Approximate values: calculated results with some random noise added.

For Cuᵢ migration in ordered zinc-blende InGaAs₂ (q = +1) (remark: The lowest form's or the saddle's largest moves, in the smaller cell and then in HSE06, add up to over 0.8 Å, so HSE06's value is less sure), the upper bound on the migration barrier (in all three dimensions) expected from approximate DFT-r2SCAN is about 0.08 eV.
The approximate DFT-r2SCAN prediction for the upper bound on the migration barrier (in all three dimensions) of W migration by the interstitial mechanism in SiC (P63mc, 4H, charge 0) is 3.7 eV.
Property: upper bound on the migration barrier (in all three dimensions); system: F migration by the vacancy mechanism in Al2O3 (C2/m, θ-phase, on O's site, paired with a vacancy of O, charge +3) (remark: The guest and the vacancy have formal charges of one sign, so they may repel, and be kept together only by the definition); approximate DFT-r2SCAN value: 3.3 eV.
[approximate DFT-r2SCAN] The upper bound on the migration barrier (in all three dimensions) for diffusion of Si-site As via Si vacancies in C54 TiSi₂ is 1.4 eV.
Going by approximate DFT-r2SCAN, the upper bound on the migration barrier (in all three dimensions) for Zrᵢ migration in α-quartz GeO₂ (q = +2) (remark: At the highest saddle the closed shell isn't the lowest electronic state) should be 2.31 eV.
Turning to diffusion of Hf-site Sn via Hf vacancies in polar orthorhombic HfO₂ (q = -4) (remark: The r2SCAN search in the smaller supercell gave a path whose top lies 0.5 eV above this path's highest saddle in that same cell; The r2SCAN search in 96 sites also met a path whose top is at only about 2.2 eV), the approximate DFT-r2SCAN upper bound on the migration barrier (within the (0 1 0) plane) amounts to about 2.6 eV.
For diffusion of Ni-site W via Ni vacancies in orthorhombic NiSi, the upper bound on the migration barrier (in all three dimensions) at the approximate DFT-r2SCAN level of theory is about 2.6 eV.
In the approximate DFT-r2SCAN description of B migration by the interstitial mechanism in HfSiO4 (I41/amd, zircon-type, charge -1), the upper bound on the migration barrier (in all three dimensions) is about 1.3 eV.
For reference, the approximate DFT-r2SCAN upper bound on the migration barrier (within the (0 0 1) plane) for Beᵢ migration in ordered crystalline InGaZnO₄ (q = +2) is about 1.75 eV.
For diffusion of Ga-site In via Ga vacancies in wurtzite GaN (q = -3), approximate DFT-r2SCAN gives the upper bound on the migration barrier (in all three dimensions) as 2.3 eV.
For the upper bound on the migration barrier (within the (0 1 0) plane) of Au migration by the interstitial mechanism in HfZrO4 (Pc, ordered ferroelectric, charge -1) (remark: In r2SCAN a form with the displaced host atom further from the guest, or the host further rearranged, lies up to 0.1 eV below the lowest compact form), approximate DFT-r2SCAN yields 2.0 eV.
The approximate DFT-r2SCAN data give the upper bound on the migration barrier (within the (0 0 1) plane) for Sc migration by the vacancy mechanism in Ga2O3 (C2/m, β-phase, on Ga's site, paired with a vacancy of Ga, charge -3) (remark: r2SCAN's barrier changed by -0.47 eV from the smaller supercell to the larger, so it may not be converged in the cell's size) as about 2.65 eV.
Within approximate DFT-r2SCAN, the upper bound on the migration barrier (within the (0 0 1) plane) for Asᵢ migration in rutile GeO₂ (q = +5) comes to 2.3 eV.
Approximate DFT-r2SCAN puts the upper bound on the migration barrier (in all three dimensions) for Siᵢ migration in wurtzite BeO (q = +4) (remark: In r2SCAN another form that isn't compact lies up to 0.5 eV below the one that the barrier counts from) at about 2.53 eV.
Turning to Si migration by the vacancy mechanism in GeO2 (P42/mnm, rutile, on Ge's site, paired with a vacancy of Ge, charge -4), the approximate DFT-r2SCAN upper bound on the migration barrier (in all three dimensions) amounts to about 2.79 eV.
The approximate DFT-r2SCAN upper bound on the migration barrier (within the (2 0 1) plane) for Crᵢ migration in θ-Al₂O₃ (q = 0, unpaired electrons: 4) is about 2.66 eV.
For In migration by the vacancy mechanism in GeO2 (P42/mnm, rutile, on Ge's site, paired with a vacancy of Ge, charge -5) (remark: The guest and the vacancy have formal charges of one sign, so they may repel, and be kept together only by the definition), the upper bound on the migration barrier (within the (1 1 0) plane) at the approximate DFT-r2SCAN level of theory is 2.6 eV.
Question: For diffusion of Ge-site Sn via Ge vacancies in rutile GeO₂ (q = -4), what is the upper bound on the migration barrier (in all three dimensions) in approximate DFT-r2SCAN? Answer: about 3.1 eV.
